# Output of a DFT surrogate for possibly hypothetical materials (not simulated directly)

β-Al0.5In0.25Ga1.25O3/β-Al1.25In0.25Ga0.5O3 on β-Al1.5In0.5O3(−201) / an ML model of a dielectric-dependent hybrid with spin–orbit coupling (remark: this method failed a lab check) / electron barrier from the first layer into the second: 0.48 eV
melt-quenched amorphous Bi0.74Al0.19Ga0.07O1.5 / ML-r2SCAN+rVV10 (remark: a learned potential made the glass) / formation energy: -1.69 eV/atom